Formula, Symmetry, System, Theory, Remark, Result
(401̄)-oriented Na₃Zr₄Se₇ surface, C2/m, -, ML-r2SCAN, -, work function φ 3.29 eV
Sc₅Ga₂Bi₂, Cmce, -, ML-r2SCAN+rVV10, -, plasma frequency 1.29 eV
Rh₄O₅, I4cm, -, ML-r2SCAN, -, estimated E_gap 0.00 eV
R-3m KPrO2(0001) on Ia-3 Dy2O3(110), -, -, ML-r2SCAN+rVV10 with HSE06 band edges, 4f levels left out, VBO (KPrO₂ − Dy₂O₃) 1.06 eV
MnCu₄Pd₆PtAu, P4/mmm, -, ML-r2SCAN, -, estimated E_gap 0.00 eV
(113)-oriented Sc₅Al₅Au₂ surface, Amm2, -, ML-RPBE, -, ΔE_H (RPBE) -0.79 eV
(100)-oriented CrCu₃Si₈P₁₂ surface, P1, from the bulk band edges, ML-HSE06, -, valence band maximum below the vacuum level 5.34 eV
57GeO₂–43SiO₂ glass (mol%), -, -, ML-r2SCAN+rVV10, a learned potential made the glass, modulus of elasticity in tension 53 GPa
KHg₂VBr₈, P1̄, -, ML-r2SCAN+rVV10, without LO-TO splitting, maximum zone-center phonon frequency (no LO-TO splitting) 259 cm-1
amorphous Li90Mo10 oxide, -, -, ML-r2SCAN+rVV10, a learned potential made the glass, formation energy -2.28 eV atom⁻¹
55.3TiO₂–17.6Al₂O₃–27.1GeO₂ glass (mol%), -, -, ML-r2SCAN with HSE06's shift, a learned potential made the glass; this method failed a lab check, estimated E_g (Tauc) 4.27 eV
CaAgP, P6₃/mmc, -, ML-DD-r2SCANH with spin-orbit coupling, -, estimated E_gap 0.76 eV
Ca2As2O7, C2, -, ML-r2SCAN, -, E_f -2.26 eV atom⁻¹
La₄Si₇, C2/m, -, ML-r2SCAN, -, estimated E_gap 0.00 eV
Fe₂Co₁₃Ir₁₂Pd₅, P3̄1c, -, ML-PBEsol, -, bulk resistivity at room temperature 26.1 μΩ-cm
Ir₃Co/ZrO₂ interface, -, -, ML-r2SCAN, a learned potential made the glass; this method failed a lab check, effective work function of the metal on the dielectric 4.79 eV
Y3Sc3Zn23As, Fm-3m, "neutral As vacancy, As-rich", ML-r2SCAN, -, formation enthalpy 3.20 eV
Ba3Sb2O7, I4/mmm, -, ML-r2SCAN, -, bulk elastic modulus 115 GPa
Ru₆As, P4/mmm, -, "ML-r2SCAN, quasi-harmonic to first order", -, mean linear thermal expansion coefficient at 300 K from r2SCAN 8.3 ppm/°C
Zr₆Co₂Zn, Immm, -, ML-r2SCAN, -, plasma frequency 1.80 eV
Cu₂VO₃(AsO₄), Cc, -, ML-r2SCAN+U, -, estimated E_gap 2.14 eV
(110)-oriented InGaTe₇Pb₄ surface, I4̄2m, from the bulk band edges, ML-r2SCAN, -, valence band maximum below the vacuum level 5.02 eV
Rb6Ca3Eu5Mg4Bi10, P-4, -, ML-r2SCAN, -, electronic dielectric permittivity ε_el (r2SCAN meta-GGA) 8.2
P6/mmm LaCu2(0001) on I-42d AgInTe2(110), -, -, ML-r2SCAN+rVV10 with HSE06 band edges, this method failed a lab check, n-type barrier height -0.03 eV
MgSO₄·5H₂O, P1̄, -, ML-r2SCAN+rVV10, -, E_f -1.38 eV atom⁻¹
R-3m SrCN2(01-12) on Fddd BaAu2P4(001), -, -, ML-r2SCAN+rVV10 with HSE06 band edges, -, VBO (SrCN₂ − BaAu₂P₄) -1.53 eV
Pt₃GeSe₅, Cm, -, ML-r2SCAN+rVV10, -, E_f -0.41 eV atom⁻¹
Li₅MgUNiGeO₉, C2/m, -, ML-r2SCAN+U, -, bulk elastic modulus 119 GPa
tetragonal CoPt (001) on top of rhombohedral Ba₃W₂O₉ (112̄3), -, -, ML-r2SCAN+rVV10 with HSE06 band edges, this method failed a lab check, n-type barrier height 0.99 eV
B₆₇H₁₉N₁₄ glass (2.455 g/cm3), -, -, ML-r2SCAN+rVV10, a learned potential made the glass, modulus of elasticity in tension 361 GPa
Ba3Gd2In3Ag, Immm, -, ML-r2SCAN, -, estimated E_gap 0.00 eV
MgGe₂O₅, P1̄, -, ML-r2SCAN, -, modulus of elasticity in shear 86 GPa